compound; space group; case; functional; remark; (0/−) CTL above the VBM [eV]
Ga2CuBAsS4; P21/c; vacant As site; ML-DD-RSH-CAM; further charges may be stable; 1.21
chalcopyrite LiAlTe2; -; substitutional N impurity at the Te site; ML-r2SCAN+rVV10 with HSE06 band edges; further charges may be stable; 0.41